Surrogate-model predictions

4H-SiC, Au_C-N_i pair by surrogate HSE06 => neutral complex dissociation energy 1.56 eV
baddeleyite-type HfO2, extra Na atom between lattice sites with the O interstitial as its nearest neighbour by surrogate HSE06 (remark: shallow levels aren't counted) => (+2/+1) level measured from the valence band maximum 0.6 eV
monoclinic ZrO2, interstitial C next to interstitial N by ML-HSE06 (remark: shallow levels aren't counted) => ε(+6/+5) above the valence band maximum 1.07 eV
Si, vanadium interstitial defect next to arsenic on a lattice site by ML-HSE06 => complex binding energy ((As_{Si}-vanadium_{i})[2+] from As_{Si}[+] + vanadium_{i}[+], energy cost of separating the pair) -0.27 eV